Estimates, from a fitted model

Columns: ML-estimated incompressibility [GPa]; ML-estimated thermal conductivity λ [W/mK]; ML-estimated volume per atom [Å³]; ML-estimated characteristic Debye temperature [K]; ML-estimated linear thermal expansion coefficient [10⁻⁶/K]
TaP₂O₆ 34.0, 4.78, 14.23, 323, 13.0
Ti₆AgSiRh₄ 179, 9.8, 15.11, 355, 10.2
CoLaSb₂ 80, 11.9, 24.2, 277, 13.7
NbTiHfPr 74, 11.2, 22.7, 191, 8.7
HfCeO₃ 170, 4.44, 13.56, 387, 9.2
PdCo₂ 189, 95, 12.40, 389, 14.4
P-62m YbZnAs 63, 2.06, 21.2, 240, 15.6
Mn₅Si₀.₇₆P₀.₂₄B₂ 166, 9.3, 10.22, 591, 11.9